Calculated results with some random noise added

With approximate HSE06, we obtain for a defect pair of F in an interstitial position and Sn on the In site ($\mathrm{F_{i}}$–$\mathrm{Sn_{In}}$) in InGaZnO$_4$ (space group P2/m) (atomically ordered alloy) (remark: Sn_In–F_i(+1) is lower with its parts further apart; the host may rearrange around Sn_In–F_i(+1); Sn_In–F_i(0) is lower with its parts further apart; Sn_In–F_i can rearrange into a lower defect) a charge-state transition level (+/0) referenced to the VBM of 1.07 eV.

Calculations on C on Al's site next to a vacancy of O in alpha-Al2O3 (space group R-3c) with approximate HSE06 (remark: C_Al–v_O(-1) can rearrange into a lower defect; C_Al–v_O(-2) can rearrange into a lower defect; C_Al–v_O can rearrange into a lower defect) yield a charge-state transition level (−/2−) referenced to the VBM of 6.7 eV.

Calculations on Ga on the Sn site ($\mathrm{Ga_{Sn}}$) in rutile SnO$_2$ (space group P4$_2$/mnm) with approximate HSE06 yield a charge-state transition level (0/−) referenced to the VBM of 1 eV.

Calculations on a defect pair of Fe on the Ga site and C on the Ga site ($\mathrm{Fe_{Ga}}$–$\mathrm{C_{Ga}}$) in GaN with approximate HSE06 yield a charge-state transition level (+/0) referenced to the VBM of 1.96 eV.

Calculations on a defect pair of H in an interstitial position and F on the O site ($\mathrm{H_{i}}$–$\mathrm{F_{O}}$) in cubic Y$_2$O$_3$ (space group Ia$\bar{3}$) with approximate HSE06 yield a charge-state transition level (0/−) referenced to the VBM of 5.52 eV.

With approximate HSE06, we obtain for a defect pair of H in an interstitial position and a vacancy on the La sublattice ($\mathrm{H_{i}}$–$\mathrm{V_{La}}$) in hexagonal La$_2$O$_3$ (remark: the host may rearrange around v_La–H_i(0)) a charge-state transition level (0/2−) referenced to the VBM of 1.81 eV.

Calculations on N on the O site ($\mathrm{N_{O}}$) in HfZrO$_4$ (space group Pc) (atomically ordered alloy) with approximate HSE06 yield a charge-state transition level (+/−) referenced to the VBM of 1.61 eV.

With approximate HSE06, we obtain for a defect pair of Sc on the Hf site and La on the Hf site ($\mathrm{Sc_{Hf}}$–$\mathrm{La_{Hf}}$) in HfO$_2$ (space group Pca2$_1$) (remark: the host may rearrange around La_Hf–Sc_Hf(+1); the host may rearrange around La_Hf–Sc_Hf(0)) a charge-state transition level (+/0) referenced to the VBM of 0.97 eV.

Calculations on a defect pair of C on the B site and C on the B site ($\mathrm{C_{B}}$–$\mathrm{C_{B}}$) in c-BN with approximate HSE06 (remark: some electrons of C_B–C_B(-4) may be the host's own; C_B–C_B(-4) may not be converged) yield a charge-state transition level (0/4−) referenced to the VBM of 5.8 eV.

Calculations on B on Si's site next to Si on Hf's site in HfSiO4 (space group I41/amd) with approximate HSE06 yield a charge-state transition level (−/2−) referenced to the VBM of 5.66 eV.

Calculations on Cl on O's site in monoclinic ZrO2 (space group P21/c) with approximate HSE06 yield a charge-state transition level (+/0) referenced to the VBM of 4.77 eV.

Calculations on a defect pair of Te on the As site and antisite As on the Ga sublattice ($\mathrm{Te_{As}}$–$\mathrm{As_{Ga}}$) in GaAs with approximate HSE06 (remark: at or just beyond a band edge in HSE06) yield a charge-state transition level (2+/+) referenced to the VBM of -0.13 eV.